ML-DFT-r2SCAN gives LaAl$_2$Bi$_5$ (P6$_3$/mmc) a mean ε2 over 800–2500 nm (interband only, no Drude term) of 43.
ML-DFT-r2SCAN predicts that Zr$_3$Zn$_3$C (Fd$\bar{3}$m) has a mean ε2 over 800–2500 nm (interband only, no Drude term) of 38.
ML-DFT-r2SCAN predicts that Mg$_2$Ag$_4$AuSb (R$\bar{3}$m) has a mean ε2 over 800–2500 nm (interband only, no Drude term) of 34.
ML-DFT-r2SCAN predicts that Ca$_4$SbP (P4/mmm) has a mean ε2 over 800–2500 nm (interband only, no Drude term) of 1.
ML-DFT-r2SCAN gives BaSrSn$_6$ (R$\bar{3}$m) a mean ε2 over 800–2500 nm (interband only, no Drude term) of 50.
ML-r²SCAN+rVV10 predicts that Ni$_2$Pd$_3$Te$_5$Se$_5$ (Pca2$_1$) has a mean ε2 over 800–2500 nm (interband only, no Drude term) of 39.
ML-DFT-r2SCAN predicts that Ag$_2$Au$_8$Al (C2/m) has a mean ε2 over 800–2500 nm (interband only, no Drude term) of 36.
ML-DFT-r2SCAN gives InCu$_3$Si$_6$Ni$_{11}$P$_2$ (Amm2) a mean ε2 over 800–2500 nm (interband only, no Drude term) of 31.
ML-DFT-r2SCAN gives In$_9$Si$_2$Te (P4/mmm) a mean ε2 over 800–2500 nm (interband only, no Drude term) of 71.
ML-DFT-r2SCAN predicts that MnFe$_3$BAs$_2$ (P4$_2$/m) has a mean ε2 over 800–2500 nm (interband only, no Drude term) of 33.
ML-DFT-r2SCAN gives AgTa$_2$Te$_4$ (P6$_3$/mcm) a mean ε2 over 800–2500 nm (interband only, no Drude term) of 7.
ML-DFT-r2SCAN predicts that Hf$_2$Cr$_3$B$_6$ (Cmmm) has a mean ε2 over 800–2500 nm (interband only, no Drude term) of 39.
ML-DFT-r2SCAN gives CaIrPdY (P-3m1) a mean ε2 over 800–2500 nm (interband only, no Drude term) of 37.
ML-DFT-r2SCAN gives Sc$_2$Pt$_2$MgAl$_3$ (Cm) a mean ε2 over 800–2500 nm (interband only, no Drude term) of 34.
ML-DFT-r2SCAN gives AcAl$_3$ (P6$_3$/mmc) a mean ε2 over 800–2500 nm (interband only, no Drude term) of 38.
ML-DFT-r2SCAN predicts that ScPdAgAu (I-4m2) has a mean ε2 over 800–2500 nm (interband only, no Drude term) of 17.
ML-DFT-r2SCAN gives YTiAl$_2$ (P4/mmm) a mean ε2 over 800–2500 nm (interband only, no Drude term) of 32.
ML-DFT-r2SCAN gives ZrRh4Zn2Pt (P4/mmm) a mean ε2 over 800–2500 nm (interband only, no Drude term) of 46.
ML-DFT-r2SCAN gives CaCu$_3$Au$_2$ (P6/mmm) a mean ε2 over 800–2500 nm (interband only, no Drude term) of 24.
ML-DFT-r2SCAN predicts that Pt6NiAl2 (Fmmm) has a mean ε2 over 800–2500 nm (interband only, no Drude term) of 41.
ML-DFT-r2SCAN predicts that CaY$_3$Ga$_2$Sn$_4$Rh$_9$ (R$\bar{3}$m) has a mean ε2 over 800–2500 nm (interband only, no Drude term) of 31.
ML-DFT-r2SCAN gives MgIn$_2$Ga$_3$Cu$_5$Pt$_4$ (P$\bar{3}$1m) a mean ε2 over 800–2500 nm (interband only, no Drude term) of 34.
ML-DFT-r2SCAN gives ScPdCu (Cmcm) a mean ε2 over 800–2500 nm (interband only, no Drude term) of 32.
ML-DFT-r2SCAN predicts that Nb4Mo3Ir (Pmmm) has a mean ε2 over 800–2500 nm (interband only, no Drude term) of 57.
ML-DFT-r2SCAN gives Re$_4$SnAs$_2$S (P2/m) a mean ε2 over 800–2500 nm (interband only, no Drude term) of 19.
ML-DFT-r2SCAN predicts that Y$_5$RhAl$_2$ (I4/mcm) has a mean ε2 over 800–2500 nm (interband only, no Drude term) of 40.
ML-DFT-r2SCAN predicts that Ti6PdAu (I4/mmm) has a mean ε2 over 800–2500 nm (interband only, no Drude term) of 50.
ML-DFT-r2SCAN gives Zr5Rh6In (Immm) a mean ε2 over 800–2500 nm (interband only, no Drude term) of 37.
ML-DFT-r2SCAN gives CaCu$_2$ (Imma) a mean ε2 over 800–2500 nm (interband only, no Drude term) of 29.
ML-DFT-r2SCAN gives LaAg$_2$Fe (Fm$\bar{3}$m) a mean ε2 over 800–2500 nm (interband only, no Drude term) of 38.
ML-DFT-r2SCAN gives Sc$_8$As$_3$Te$_4$S (R$\bar{3}$m) a mean ε2 over 800–2500 nm (interband only, no Drude term) of 9.
ML-DFT-r2SCAN gives Rh$_3$Au (C2/m) a mean ε2 over 800–2500 nm (interband only, no Drude term) of 90.